# Surrogate-model predictions for possibly hypothetical materials

We ran ML-r²SCAN+U+rVV10 shifted to the HSE06 gap on Ba2ZrMoO6 [Cm] and found that its theoretical maximum power conversion efficiency of a 0.5 μm thick solar cell from direct absorption is 9.4 %.